At the ML-r²SCAN+rVV10 level, melt-quenched amorphous Al0.71Zn0.29O1.355 (remark: a learned potential made the glass) shows a per-atom formation energy of -2.81 eV/atom.

At the ML-r²SCAN+rVV10 level, melt-quenched amorphous Ta0.36Hf0.3Zr0.26Lu0.08O2.14 (remark: a learned potential made the glass) shows a per-atom formation energy of -3.45 eV/atom.

At the ML-r²SCAN+rVV10 level, melt-quenched amorphous Zn0.67Sn0.19In0.09Ge0.05O1.285 (remark: a learned potential made the glass) shows a per-atom formation energy of -1.65 eV/atom.

At the ML-r²SCAN+rVV10 level, amorphous Te38Nb34Ta18Ti10 oxide (remark: a learned potential made the glass) shows a per-atom formation energy of -2.31 eV/atom.

At the ML-r²SCAN+rVV10 level, melt-quenched amorphous Ge20Se38Te42 (remark: a learned potential made the glass) shows a per-atom formation energy of -0.04 eV/atom.

According to ML-r²SCAN+rVV10, melt-quenched amorphous SiYOxNy (Si:Y = 77:23, O:N = 44:56) (remark: a learned potential made the glass) has a per-atom formation energy of -2.06 eV/atom.

At the ML-r²SCAN+rVV10 level, melt-quenched amorphous Ga11P30Se59 (remark: a learned potential made the glass) shows a per-atom formation energy of -0.16 eV/atom.

According to ML-r²SCAN+rVV10, amorphous Si93Zn7 oxynitride with 12% N (remark: a learned potential made the glass) has a per-atom formation energy of -2.62 eV/atom.

At the ML-r²SCAN+rVV10 level, melt-quenched amorphous Zr0.58Sc0.42O1.79 (remark: a learned potential made the glass) shows a per-atom formation energy of -3.72 eV/atom.

According to ML-DFT-r2SCAN, a-Ba64Nb36 (remark: a learned potential made the glass) has a per-atom formation energy of 0.11 eV/atom.

At the ML-r²SCAN+rVV10 level, amorphous In52Hf31Sn17 oxide (remark: a learned potential made the glass) shows a per-atom formation energy of -2.42 eV/atom.

At the ML-DFT-r2SCAN level, a-B25C8Co61Fe6 (remark: a learned potential made the glass) shows a per-atom formation energy of 0.08 eV/atom.

According to ML-r²SCAN+rVV10, melt-quenched amorphous Ag7Sb52Se41 (remark: a learned potential made the glass) has a per-atom formation energy of -0.06 eV/atom.

At the ML-DFT-r2SCAN level, a-Ni58Si30W12 (remark: a learned potential made the glass) shows a per-atom formation energy of -0.28 eV/atom.

At the ML-r²SCAN+rVV10 level, amorphous C76Si18N6 at 3.096 g/cm³ (remark: a learned potential made the glass) shows a per-atom formation energy of 0.45 eV/atom.

At the ML-r²SCAN+rVV10 level, amorphous As43S40Te8Ge9 (remark: a learned potential made the glass) shows a per-atom formation energy of -0.05 eV/atom.

According to ML-r²SCAN+rVV10, melt-quenched amorphous C47Mg53 (mass density 2.481 g cm⁻³) (remark: a learned potential made the glass) has a per-atom formation energy of 0.20 eV/atom.

At the ML-r²SCAN+rVV10 level, melt-quenched amorphous Si–C–H (5 at.% Si, 55 at.% C and 40 at.% H, mass density 2.226 g cm⁻³) (remark: a learned potential made the glass) shows a per-atom formation energy of 0.23 eV/atom.

According to ML-r²SCAN+rVV10, melt-quenched amorphous Ge3Se25Te72 (remark: a learned potential made the glass) has a per-atom formation energy of 0.09 eV/atom.

According to ML-r²SCAN+rVV10, melt-quenched amorphous Hf0.77B0.16Y0.07O1.885 (remark: a learned potential made the glass) has a per-atom formation energy of -3.58 eV/atom.

At the ML-r²SCAN+rVV10 level, melt-quenched amorphous SiBMgYOxNy (Si:B:Mg:Y = 51:22:14:13, O:N = 61:39) (remark: a learned potential made the glass) shows a per-atom formation energy of -2.24 eV/atom.

At the ML-r²SCAN+rVV10 level, melt-quenched amorphous Ba39In6Se14Te41 (remark: a learned potential made the glass) shows a per-atom formation energy of -1.32 eV/atom.

At the ML-r²SCAN+rVV10 level, melt-quenched amorphous Zr0.81Ta0.1Hf0.09O2.05 (remark: a learned potential made the glass) shows a per-atom formation energy of -3.61 eV/atom.

At the ML-r²SCAN+rVV10 level, amorphous Fe71B11Al10Ge8 oxide (remark: a learned potential made the glass) shows a per-atom formation energy of -2.21 eV/atom.

At the ML-r²SCAN+rVV10 level, amorphous Fe46Hf27H27 at 2.415 g/cm³ (remark: a learned potential made the glass) shows a per-atom formation energy of 0.02 eV/atom.

At the ML-DFT-r2SCAN level, a-Fe51Nb22Si19Ti8 (remark: a learned potential made the glass) shows a per-atom formation energy of -0.11 eV/atom.

At the ML-r²SCAN+rVV10 level, melt-quenched amorphous Ta0.64Al0.3Si0.06O2.17 (remark: a learned potential made the glass) shows a per-atom formation energy of -3.06 eV/atom.

According to ML-r²SCAN+rVV10, melt-quenched amorphous O8Si92 (mass density 2.581 g cm⁻³) (remark: a learned potential made the glass) has a per-atom formation energy of -0.04 eV/atom.

At the ML-r²SCAN+rVV10 level, melt-quenched amorphous Si–N–H (77 at.% Si, 16 at.% N and 7 at.% H, mass density 2.355 g cm⁻³) (remark: a learned potential made the glass) shows a per-atom formation energy of -0.05 eV/atom.

According to ML-r²SCAN+rVV10, melt-quenched amorphous Hf6N24Si70 (mass density 2.203 g cm⁻³) (remark: a learned potential made the glass) has a per-atom formation energy of -0.30 eV/atom.

According to ML-DFT-r2SCAN, amorphous Ti67Pt33 (remark: a learned potential made the glass) has a per-atom formation energy of -0.65 eV/atom.

According to ML-r²SCAN+rVV10, melt-quenched amorphous Ge17S58Te25 (remark: a learned potential made the glass) has a per-atom formation energy of -0.08 eV/atom.